Learned estimates of DFT results for possibly hypothetical materials (not calculations).

Within ML-r2SCAN+rVV10, TbGeO3Cl in C2/m, No. 12 (remark: 4f levels left out) is found to have a predicted band gap of 4.81 eV.
Within ML-PBEsol, ThTi12In2Co2Pt4 in P4/mmm is found to have a modulus of elasticity in shear of 62 GPa.
Within ML-r2SCAN, CuNi2GaLa2 in P-6m2, No. 187 is found to have a modulus of elasticity in shear of 15.2 GPa.
melt-quenched amorphous In0.59Ga0.24Zn0.12Zr0.05O1.465 was studied in ML-r2SCAN+rVV10 (remark: a learned potential made the glass), where its per-atom formation energy equals -1.92 eV per atom.
HfPt3 on CdS(10-10) was studied in ML-r2SCAN, where its specific interfacial energy equals 1.19 J/m2.
Sr(IO3)2 in P-1 was studied in ML-r2SCAN and HSE06, where its ε_inf equals 3.31.
Within ML-r2SCAN, Cu2InPd9 in P4/mmm, No. 123 is found to have a ħω_p of 5.11 eV.
The B–Al exchange defect in Al3ScB4 in P63/m, No. 176 (charge: 0) was studied in ML-r2SCAN, where its total energy change on exchanging the positions of two nearby atoms equals 3.38 eV.
Within ML-r2SCAN, SnIr4BiP2 in P4/mmm, No. 123 is found to have a predicted band gap of 0.00 eV.
Within ML-r2SCAN+rVV10, melt-quenched amorphous B0.57C0.43 (ρ = 2.583 g/cm³) (remark: a learned potential made the glass) is found to have a Young's modulus of 378 GPa.
Zr4GeTe5 in C2/m, No. 12 was studied in ML-r2SCAN+rVV10, where its B0 equals 56 GPa.
The (104) facet of NiCoY2C in P4/mmm, No. 123 was studied in ML-r2SCAN, where its γ_surf equals 1.58 J/m2.